Within ML-r²SCAN+rVV10, an Ir (111)/NiSi (011) stack (remark: this method failed a lab check) is found to have a work of separation of 4.06 J/m². Within ML-r²SCAN+rVV10, W(110) on TiSi-ended Ti5Si3(0001) (Mn5Si3 structure) (remark: this method failed a lab check) is found to have a work of separation of 4.55 J/m². Within ML-r²SCAN+rVV10, a NiAl (110)/ZrN (001) stack (remark: this method failed a lab check) is found to have a work of separation of 2.36 J/m². Within ML-r²SCAN+rVV10, a CuPd (110)/RhSi (110) stack (remark: this method failed a lab check) is found to have a work of separation of 3.34 J/m². Within ML-r²SCAN+rVV10, a Be (0001)/TaB (101) stack (remark: this method failed a lab check) is found to have a work of separation of 3.65 J/m². Within ML-r²SCAN+rVV10, a Cu$_3$Au (111)/LaScO$_3$ (010) stack (remark: this method failed a lab check) is found to have a work of separation of 1.23 J/m². Within ML-r²SCAN+rVV10, a Pb (111)/CdF$_2$ (110) stack (remark: this method failed a lab check) is found to have a work of separation of 0.71 J/m². a Ru (0001)/B-terminated VB$_2$ (0001) stack was studied in ML-r²SCAN+rVV10 (remark: this method failed a lab check), where its work of separation equals 5.00 J/m².